Rough figures, taken from calculations and perturbed at random

According to approximate hybrid DFT (HSE06), Sc on Hf's site next to Y on Hf's site in HfZrO4 (space group Pc) (an ordered alloy) (remark: the host may rearrange around Sc_Hf–Y_Hf(+1)) has a trap level Et − Ev (+1/0) of 0.88 eV.
At the approximate hybrid DFT (HSE06) level, a substitutional gallium impurity neighboring a substitutional gallium impurity in Si-I shows a pair binding energy for Fermi level at the conduction band minimum (> 0 is attractive) of -0.58 eV.
At the approximate hybrid DFT (HSE06) level, copper at an interstitial site in monoclinic HfO2 shows a trap level Et − Ev (+3/+2) of 0.22 eV.
At the approximate hybrid DFT (HSE06) level, an aluminum-for-germanium substitution neighboring an aluminum-for-germanium substitution in rutile GeO2 shows a trap level Et − Ev (−1/−2) of 1.34 eV.